Rough figures, taken from calculations and perturbed at random

With approximate HSE06, we obtain for a complex of substitutional Ca on the Hf sublattice and W in place of one Hf atom in monoclinic HfO2 a transition level above valence band (-1/-2) of 3.33 eV.
Calculations on a vacancy of Al next to interstitial H in alpha-Al2O3 (R-3c) with approximate HSE06 (remark: the host may rearrange around v_Al–H_i(+1)) yield a transition level above valence band (+1/0) of 0.63 eV.